Formula	Space group	Functional	Predicted E$_{g}$ [eV]
CaZnPdO$_{4}$	Imma, #74	ML-GW (G0W0@r2SCAN)	2.06
Sr2TiSiO6	P212121	ML-HSE06	4.81
CaGe$_{2}$S$_{5}$	Cmce, #64	ML-HSE06	2.89
Ti$_{6}$Ge$_{2}$N$_{3}$	C2/m, #12	ML-HSE06	0.00
Lu12FeNb3O28	C2	ML-HSE06	2.11
Ba$_{2}$SrIr$_{6}$O$_{15}$	P4/n, #85	ML-HSE06	0.26
GaAl$_{2}$Sb$_{3}$	P6$_{3}$mc, #186	ML-HSE06	1.24
BaMgSnS$_{4}$	P2$_{1}$/m, #11	ML-HSE06	2.96
C$_{6}$Tl$_{7}$ClBr$_{2}$O$_{2}$	P$\bar{1}$, #2	ML-HSE06	2.03
BaCaAl4	P6/mmm	ML-HSE06	0.00
RbSc$_{7}$Bi$_{2}$Te$_{14}$S$_{4}$	Pmm2, #25	ML-HSE06	0.06
Na3Mn4F12	Im-3	ML-HSE06	0.00
Y$_{6}$CrSi$_{3}$Te$_{5}$	R$\bar{3}$m, #166	ML-HSE06	0.00
Ba2Bi2O2Te3	C2/m	ML-GW (G0W0@r2SCAN)	1.64
BaNb2F12	P1	ML-HSE06	7.26
Sr$_{6}$MgSn(BO$_{3}$)$_{6}$	R$\bar{3}$, #148	ML-HSE06	6.06